ML-r2SCAN+rVV10 predicts that Ra2YMnSe5 (Cmc21) has a density of electronic states at ε_F of 0.30 per eV per atom.

ML-r2SCAN meta-GGA gives ThFe₃Co₂ (P6/mmm, hexagonal) a density of electronic states at ε_F of 0.8 per eV per atom.

ML-r2SCAN meta-GGA predicts that Co3Ga3Ge (R-3m) has a density of electronic states at ε_F of 0.40 per eV per atom.

ML-r2SCAN meta-GGA gives CsBa₃Na₂Ru₂O₁₂ (P4/mmm, tetragonal) a density of electronic states at ε_F of 0.39 per eV per atom.

ML-r2SCAN meta-GGA gives Mg₂Ti₃ZnPd₆Au₂ (P6̄m2, hexagonal) a density of electronic states at ε_F of 0.61 per eV per atom.

ML-r2SCAN meta-GGA gives SnLa₃Sr₄ (Cmmm, orthorhombic) a density of electronic states at ε_F of 0.8 per eV per atom.

ML-r2SCAN meta-GGA predicts that Ti₁₂Mn₂Fe₄Ge₁₅ (P1̄, triclinic) has a density of electronic states at ε_F of 0.48 per eV per atom.

ML-r2SCAN meta-GGA predicts that SrSc₂Al₂Au (P4mm, tetragonal) has a density of electronic states at ε_F of 0.61 per eV per atom.

ML-r2SCAN meta-GGA gives Rh₅Hf₅Pt₆ (Amm2, orthorhombic) a density of electronic states at ε_F of 0.56 per eV per atom.

ML-r2SCAN+rVV10 predicts that K₄In₂Sn₅Bi₆ (C2/m, monoclinic) has a density of electronic states at ε_F of 0.11 per eV per atom.

ML-r2SCAN meta-GGA predicts that Zr₁₂ZnRh₃ (P4/mmm, tetragonal) has a density of electronic states at ε_F of 1.0 per eV per atom.

ML-r2SCAN meta-GGA predicts that Ti3IrO (I4/mcm) has a density of electronic states at ε_F of 0.59 per eV per atom.

ML-r2SCAN meta-GGA predicts that Co₂Ni₃Pt (C2, monoclinic) has a density of electronic states at ε_F of 0.9 per eV per atom.

ML-r2SCAN meta-GGA gives Ti₅AlSb₃ (P6₃/mcm, hexagonal) a density of electronic states at ε_F of 0.48 per eV per atom.

ML-r2SCAN meta-GGA gives BaCu2Si2 (P4/nmm) a density of electronic states at ε_F of 0.46 per eV per atom.

ML-r2SCAN meta-GGA gives Zn₂AgRh₂W₃₁Au (P6̄m2, hexagonal) a density of electronic states at ε_F of 0.38 per eV per atom.

ML-r2SCAN meta-GGA predicts that Sc₈Ge₃PS₄ (P6̄m2, hexagonal) has a density of electronic states at ε_F of 0.24 per eV per atom.

ML-r2SCAN meta-GGA predicts that Hf₄MnZn₃ (P4/mmm, tetragonal) has a density of electronic states at ε_F of 0.36 per eV per atom.

ML-r2SCAN meta-GGA predicts that AuAg₂Si₂ (P4/nmm, tetragonal) has a density of electronic states at ε_F of 0.28 per eV per atom.

ML-r2SCAN meta-GGA gives Sr₃Li₂Sb₆Au₂₃ (Pm, monoclinic) a density of electronic states at ε_F of 0.27 per eV per atom.

ML-r2SCAN meta-GGA predicts that CaPa3Sb2 (Immm) has a density of electronic states at ε_F of 0.9 per eV per atom.

ML-r2SCAN meta-GGA predicts that ScIn₂Au (Pmmn, orthorhombic) has a density of electronic states at ε_F of 0.35 per eV per atom.

ML-r2SCAN meta-GGA gives ScZr₂Co₉ (R3̄m, rhombohedral) a density of electronic states at ε_F of 1.0 per eV per atom.

ML-r2SCAN meta-GGA gives TiNiIr₂ (P4/mmm, tetragonal) a density of electronic states at ε_F of 0.55 per eV per atom.